Surrogate-model predictions

[ML-HSE06] polar orthorhombic HfO2, complex of substitutional silver on the hafnium sublattice and a Si_Hf substitution (remark: shallow levels aren't counted): transition level above valence band (+1/0) = 0.7 eV
[estimated HSE06] 3C-SiC [F-43m], extra H atom between lattice sites and substitutional Sb on the C site side by side (remark: shallow levels aren't counted): E(+2/0) − E_VBM = 1.19 eV